Surrogate-model predictions

crystal & space group & case & functional & remark & result \\
\hline
baddeleyite (zirconium oxide) & - & complex formed by Na in an interstitial position and Zr-site Li & estimated hybrid DFT (HSE06) & - & binding energy for Fermi level at the host's own trapped hole's level (positive if bound) 0.34 eV \\
3C-carborundum & No. 216 & Co–vacancy pair moving on the Si sublattice, neutral & estimated DFT (r2SCAN) & - & migration barrier 4.28 eV \\
low quartz (silicon(IV) oxide) & - & complex formed by Si-site Sn and Si-site Be & surrogate hybrid DFT (HSE06) & - & binding energy for (Be(Si)–Sn(Si))⁻¹ from Be(Si)⁻¹ + Sn(Si)⁰ (positive if bound) 0.4 eV \\
hafnium dioxide & No. 29 & complex formed by F in an interstitial position and Hf-site Sr & ML-hybrid DFT (HSE06) & shallow levels aren't counted & E(-1/-3) - E_VBM 1.9 eV \\
2H-MoS2 & P63/mmc & interstitial N next to interstitial O & ML-estimated hybrid DFT (HSE06) & shallow levels aren't counted & E(+1/0) - E_VBM 0.8 eV \\
zircon-type ZrSiO₄ & No. 141 & C–vacancy pair moving on the O sublattice, +2 charge state & ML-predicted hybrid DFT (HSE06) & - & migration barrier 2.3 eV \\
rhombohedral yttrium oxide fluoride & No. 166 & migration of the Fe interstitial, +3 charge state & ML-predicted DFT (r2SCAN) & - & migration barrier 1.58 eV \\
InGaZnO4 & P2/m & Li on In's site next to Sn on In's site, an ordered alloy & ML-estimated hybrid DFT (HSE06) & - & binding energy for Fermi level at the conduction band minimum (positive if bound) 0.78 eV \\
bixbyite In2O3 & Ia-3 & Ca on In's site next to Ca on In's site & ML-estimated hybrid DFT (HSE06) & shallow levels aren't counted & E(0/-1) - E_VBM 1.18 eV \\
cubic calcium difluoride & - & complex formed by Co in an interstitial position and Ca-site Al & ML-hybrid DFT (HSE06) & - & binding energy for Fermi level in the middle of the gap (positive if bound) 0.25 eV \\
magnesium monoxide & No. 225 & complex formed by O-site S and O-site N & surrogate hybrid DFT (HSE06) & shallow levels aren't counted & E(+2/+1) - E_VBM 0.96 eV \\
zinc-blende boron nitride & No. 216 & migration of the Ru interstitial, neutral & surrogate DFT (r2SCAN) & - & migration barrier 1.96 eV \\
zircon-type hafnium(IV) silicate & - & complex formed by Hf-site Sr and Hf-site Be & ML-estimated hybrid DFT (HSE06) & shallow levels aren't counted & E_CBM - E(-1/-2) 5.85 eV \\
rock-salt zirconium(III) nitride & No. 225 & Zn–vacancy pair moving on the N sublattice & estimated DFT (r2SCAN) & - & migration barrier 3.7 eV \\
CuAu-I ordered InGaAs₂ & - & complex formed by N in an interstitial position and an In vacancy, ordered alloy phase & estimated hybrid DFT (HSE06) & - & binding energy for (V(In)–Nᵢ)⁻¹ from V(In)⁻¹ + Nᵢ⁰ (positive if bound) 1.66 eV \\
ZnTe & F-43m & W migration by the interstitial mechanism, zinc-blende, charge 0 & ML-DFT (r2SCAN) & - & migration barrier 1.2 eV \\